These calculated values have been blurred a little, so none is exact

1. Si, pair made of a substitutional Au atom and a substitutional S atom (Au_Si–S_Si): approximate HSE06 hybrid DFT complex binding energy ((Au_Si-S_Si)′ formed from Au_Si′ + S_Si^×, isolated defects minus complex) 1.71 eV